Machine-learning estimates

ML-r²SCAN+rVV10 run on In(101) on SnO2(100) (rutile structure) (remark: this method failed a lab check) finished: work of separation = 0.90 J m⁻²
ML-r²SCAN+rVV10 run on Li(110) on GeO2(110) (rutile structure) (remark: this method failed a lab check) finished: work of separation = 2.65 J m⁻²
ML-r²SCAN+rVV10 run on C40-type TaSi2(10−11)/Zr(0001) interface (remark: this method failed a lab check) finished: work of separation = 4.02 J m⁻²
ML-r²SCAN+rVV10 run on Ir(001) on Mo2N(101) (anti-anatase structure) (remark: this method failed a lab check) finished: work of separation = 4.70 J m⁻²
ML-r²SCAN+rVV10 run on rock salt-type HfN(001)/Na(110) interface (remark: this method failed a lab check) finished: work of separation = 0.80 J m⁻²
ML-r²SCAN+rVV10 run on spinel-type ZnGa2O4(001)/W(110) interface (remark: this method failed a lab check) finished: work of separation = 1.68 J m⁻²
ML-r²SCAN+rVV10 run on rock salt-type HfC(110)/Zn(0001) interface (remark: this method failed a lab check) finished: work of separation = 3.03 J m⁻²
ML-r²SCAN+rVV10 run on NiAl(110) on SrMoO3(110) (cubic perovskite structure) (remark: this method failed a lab check) finished: work of separation = 1.72 J m⁻²
ML-r²SCAN+rVV10 run on CuAl2-type Ta2B(101)/Cr(110) interface (remark: this method failed a lab check) finished: work of separation = 4.35 J m⁻²
ML-r²SCAN+rVV10 run on lithium niobate-type LiNbO3(11−20)/RuAl(110) interface (remark: this method failed a lab check) finished: work of separation = 1.48 J m⁻²
ML-r²SCAN+rVV10 run on rock salt-type LiF(110)/Ir(111) interface (remark: this method failed a lab check) finished: work of separation = 0.59 J m⁻²
ML-r²SCAN+rVV10 run on ZrO2-terminated cubic perovskite-type BaZrO3(001)/Ba(110) interface (remark: this method failed a lab check) finished: work of separation = 1.31 J m⁻²
ML-r²SCAN+rVV10 run on GeO2(100) (rutile type)/V(110) interface (remark: this method failed a lab check) finished: work of separation = 4.19 J m⁻²
ML-r²SCAN+rVV10 run on La(001) on Sr-ended SrHfO3(101) (orthorhombic perovskite structure) (remark: this method failed a lab check) finished: work of separation = 1.26 J m⁻²
ML-r²SCAN+rVV10 run on Si-terminated A15-type V3Si(111)/CuAu(101) interface (remark: this method failed a lab check) finished: work of separation = 3.08 J m⁻²
ML-r²SCAN+rVV10 run on TiO2(110) (rutile type)/Ti(0001) interface (remark: this method failed a lab check) finished: work of separation = 3.63 J m⁻²
ML-r²SCAN+rVV10 run on rutile-type RuO2(101)/CuZn(110) interface (remark: this method failed a lab check) finished: work of separation = 1.94 J m⁻²
ML-r²SCAN+rVV10 run on rock salt-type BaO(110)/TiN(001) interface (remark: this method failed a lab check) finished: work of separation = 1.14 J m⁻²
ML-r²SCAN+rVV10 run on Al3Sc(111) on LiYF4(101) (scheelite structure) (remark: this method failed a lab check) finished: work of separation = 0.51 J m⁻²
ML-r²SCAN+rVV10 run on wurtzite-type BeO(10−10)/Li(110) interface (remark: this method failed a lab check) finished: work of separation = 0.65 J m⁻²
ML-r²SCAN+rVV10 run on litharge-type SnO(001)/CuPd(110) interface (remark: this method failed a lab check) finished: work of separation = 1.78 J m⁻²
ML-r²SCAN+rVV10 run on fluorite-type PbF2(110)/NiAl(110) interface (remark: this method failed a lab check) finished: work of separation = 0.74 J m⁻²
ML-r²SCAN+rVV10 run on V(110) on NbN(001) (rock salt structure) (remark: this method failed a lab check) finished: work of separation = 3.70 J m⁻²
ML-r²SCAN+rVV10 run on Cu3Au(111) on NaCl(001) (rock salt structure) (remark: this method failed a lab check) finished: work of separation = 0.40 J m⁻²